Learned estimates of DFT results for real and hypothetical materials (not simulated directly)

ZrRuSi on Cd2SeTe(110) by ML-r2SCAN with HSE06 band edges (remark: this method failed a lab check) → E_c − E_F at the interface -0.24 eV